Estimates for ideal, clean interfaces

- P6/mmm HfB2(0001) on C2/c V2Se9(110): ML-estimated r²SCAN+rVV10 (remark: this method failed a lab check: work of separation) work of interfacial separation 3.52 J m⁻²
- Cu(110) (Fm-3m)/YPt2(110) (Fd-3m) interface: ML-estimated r²SCAN+rVV10 work of interfacial separation 3.33 J m⁻²
- ScRh3(111) (Pm-3m)/Ni(100) (Fm-3m) interface: ML-estimated r²SCAN+rVV10 work of interfacial separation 4.26 J m⁻²
- NbSi2(10-10) (P6222)/Zr2InN(10-10) (P63/mmc) interface: ML-estimated r²SCAN+rVV10 work of interfacial separation 2.87 J m⁻²
- Ag(111) (Fm-3m)/Pd7Se2(10-1) (P21/c) interface: ML-estimated r²SCAN+rVV10 work of interfacial separation 2.28 J m⁻²
- YB4(100) (P4/mbm)/Rb2TeCl6(111) (Fm-3m) interface: ML-estimated r²SCAN+rVV10 (remark: this method failed a lab check: work of separation) work of interfacial separation 1.12 J m⁻²
- LaNi2(100) (Fd-3m)/KLaO2(10-14) (R-3m) interface: ML-estimated r²SCAN+rVV10 (remark: this method failed a lab check: work of separation) work of interfacial separation 1.12 J m⁻²
- CaIn2P2(0001) (P63/mmc)/Ge2As2Te5(0001) (P-3m1) interface: ML-estimated r²SCAN+rVV10 work of interfacial separation 1.22 J m⁻²